Estimates, from a fitted model

For each compound: ML-estimated band gap [eV]; ML-estimated thermal conductivity [W/(m K)]; ML-estimated bulk modulus B [gigapascals]; ML-estimated characteristic Debye temperature [kelvins]; ML-estimated formation enthalpy [eV/atom]
Na2ZnSi2S6 [Cc, monoclinic] = 3.75 1.4 28.9 280 -1.09
K2Li4Te3S3 = 1.67 1.1 20.8 210 -1.05
Bi2Fe2.8Ga1.2O9 = 2.10 3.0 117 370 -1.64
Ca0.9Fe0.1S = 2.77 3.4 63 400 -2.24
LaMgAsO = 1.87 4.2 75 360 -2.29
Zn0.02Cd0.98Te = 1.51 3.7 41.3 160 -0.51
AgZn2GaS4 = 2.81 2.3 73 300 -0.83
BaMgSeO [Cmcm] = 3.65 2.4 57 270 -2.46
BaGeN2 = 3.27 5.9 102 340 -0.75
RbHoZnO3 = 4.36 2.4 88 340 -2.66
Sn0.36Pb0.64Se = 0.08 1.4 51 180 -0.47
CrSrW2O8 [P-1, triclinic] = 2.03 2.2 96 380 -2.50
Bi2Cr0.05Mo0.95O6 = 2.43 1.9 51 290 -1.66
BAs0.95Al0.05 = 1.85 370 135 630 -0.15
Cu2Ti2.82V0.18O8 = 2.11 3.1 158 540 -2.50
BaNaH3 = 3.94 2.9 26.9 330 -0.51